Rough figures, taken from calculations and perturbed at random

At the approximate HSE06 level, a Li–Sn defect pair (Liᵢ–Sn_Hf) in m-HfO₂ shows a transition level above valence band (+1/-1) of 4.07 eV.
At the approximate HSE06 level, an O–C defect pair (Oᵢ–C_Si) in low quartz (SiO₂) (remark: C_Si–O_i(-2) is lower with its parts further apart) shows a transition level above valence band (0/-2) of 5.1 eV.